Estimates for ideal, clean interfaces

formula  functional  remark  work of separation W$_{sep}$ [J m-2]
I4/mmm Bi2O2Se(103) on Pm-3m BaSnO3(110)  ML-r2SCAN+rVV10  -  1.04
Pm-3m HoRh(110) on Fm-3m Ag(110)  ML-r2SCAN+rVV10  -  2.32
cubic YH$_{2}$(111)/orthorhombic Cu$_{3}$Sn(100)  ML-r2SCAN+rVV10  -  1.63
CuPd(110) on a N-terminated Ta$_{2}$N(11$\bar{2}$1) (ε-Fe2N structure) substrate  ML-r2SCAN+rVV10  this method has passed no lab check, and failed one on pairs that react  2.63
Ti(0001) on a V-terminated V$_{3}$Si(111) (A15 structure) substrate  ML-r2SCAN+rVV10  this method has passed no lab check, and failed one on pairs that react  4.44
tetragonal TiAl$_{3}$(001)/cubic Ar(110)  ML-r2SCAN+rVV10  this method failed a lab check: work of separation  0.14
orthorhombic Cu$_{2}$GeTe$_{3}$(010)/tetragonal PrOBr(001)  ML-r2SCAN+rVV10  this method failed a lab check: work of separation  0.21
cubic ZnS(111)A/trigonal SnSe$_{2}$(0001)  ML-r2SCAN+rVV10  -  0.27
tetragonal VNi$_{3}$(112)/orthorhombic RuB$_{2}$(110)  ML-r2SCAN+rVV10  -  4.73
rhombohedral Bi(0001)/orthorhombic Pd$_{2}$B(010)  ML-r2SCAN+rVV10  -  1.21
P63/mmc ScTe(10-10) on Pnma SrY2O4(100)  ML-r2SCAN+rVV10  this method failed a lab check: work of separation  0.47
rhombohedral SnSb$_{2}$Te$_{4}$(0001)/orthorhombic Bi$_{2}$O$_{2}$S(110)  ML-r2SCAN+rVV10  -  0.27
zinc-blende BN(110)/M-LiTa$_{3}$O$_{8}$(110)  ML-r2SCAN+rVV10  -  1.5
trigonal BeF$_{2}$(10$\bar{1}$0)/tetragonal CuInS$_{2}$(101)  ML-r2SCAN+rVV10  -  0.89
tetragonal TiGa$_{3}$(001)/hexagonal ZrNi$_{3}$(10$\bar{1}$1)  ML-r2SCAN+rVV10  -  4.35
R-3m NaYS2(10-14) on Pm-3m CsPbF3(110)  ML-r2SCAN+rVV10  -  0.77